Machine-learning estimates, not calculations

Within estimated HSE06, a Mn atom at an interstitial site beside Sr substituting for Si in zircon (ZrSiO4) (remark: shallow levels aren't counted) is found to have a position of the +2/+1 level above the VBM of 1.67 eV.
A Ca_Si substitution paired with a Fe interstitial in alpha-quartz SiO2 was studied in ML-predicted HSE06 (remark: shallow levels aren't counted), where its +1/0 ionization level above the VBM equals 2.45 eV.
Within ML-estimated HSE06, interstitial O beside a Pt atom occupying a Si site in 4H-SiC [P63mc] (remark: shallow levels aren't counted) is found to have an energy of the +2/+1 transition above the valence band top of 0 eV.
An Al_Mo substitution paired with a vacant Mo site in bulk 2H-MoS2 was studied in ML-HSE06 (remark: shallow levels aren't counted), where its 0/-1 thermodynamic level (from VBM) equals 0.01 eV.
Within ML-predicted HSE06, the Fe_Zr-Ta_Zr complex in monoclinic ZrO2 [P21/c] (remark: shallow levels aren't counted) is found to have a E(0/-1) − E_VBM of 3.13 eV.
Zr at a Hf site beside W on the Hf site in HfO2 [Pca21] was studied in surrogate HSE06 (remark: shallow levels aren't counted), where its (+2/+1) level measured from the valence band maximum equals 2.99 eV.
The N_i defect with Hf occupying one Al site as its nearest neighbour in θ-Al2O3 was studied in surrogate HSE06 (remark: shallow levels aren't counted), where its ε(0/-1) referenced to the valence band edge equals 6.14 eV.
A complex of rhenium at a boron site and titanium at a boron site in cubic BN was studied in ML-HSE06 (remark: shallow levels aren't counted), where its location of ε(+3/+2) above the valence band edge equals 1.55 eV.
Within estimated HSE06, an empty In lattice site with a single W atom replacing In as its nearest neighbour in zinc-blende InP (remark: shallow levels aren't counted) is found to have a location of ε(0/-1) above the valence band edge of 1.24 eV.
A Mn atom at an interstitial site beside substitutional In on the Si sublattice in diamond cubic Si [Fd-3m] was studied in estimated HSE06 (remark: shallow levels aren't counted), where its transition level above valence band (+1/0) equals 0.84 eV.
C at an interstitial site paired with one C atom in an interstitial position at nearest-neighbour distance in wurtzite ZnO [P63mc] was studied in estimated HSE06 (remark: shallow levels aren't counted), where its transition level above valence band (+2/+1) equals 1.41 eV.
The Ga_Sn-P_Sn complex in rutile SnO2 was studied in estimated HSE06 (remark: shallow levels aren't counted), where its transition level above valence band (+1/0) equals 0.64 eV.